Estimated by a model fitted to DFT

* monoclinic HfO2 in P21/c, C on Hf's site next to Nb on Hf's site: ML-predicted HSE06 neutral complex dissociation energy 0.4 eV
* 4H-SiC in P63mc, B_C-Sn_C pair: ML-estimated HSE06 charge-neutral pair binding energy 1.09 eV